Estimates, from a fitted model

# ML-estimated volume per atom [Å³]
europium tantalate is 12.57
hexagonal EuS5 (P6/mmm) is 23.9
CsBi2F7 is 17.94
orthorhombic FeHg2C4Cl2O4 (Fdd2) is 20.3
RbNd2MoO6 is 15.49
P2Pb4Se6O21 is 14.76
BaVZnSb2O9 is 13.69
H2NbP3S16Zn5 is 21.1
K1.246Na0.534Se is 31.1
potassium triiodide is 44.0
B4Mn5 is 8.81
BaLiLaTe3 is 34.0
Ba3VN3 is 22.6
NiAu3 is 15.36
Na2RhAgF7 is 13.43
AuGa2O4F is 11.54
In1.9Al0.1HgS4 is 22.7
Na4Cs3BSi3F22 is 15.57
VTeO5 is 13.22
CaYSi4N7 is 11.29
Ni2Eu3Cr2Na2O12 is 11.84
HfTa4Ti4N is 16.65
IrBa5O2N4H6Br is 17.32
BrH7CuC5O5S is 11.18